Formula  Symmetry  Method  Longitudinal sound speed [km/s]
YPd2Ge  Fm-3m  ML-r²SCAN  3.9
cubic CdCu3Mn4O12  Im-3, No. 204  ML-r2SCAN+U  7.8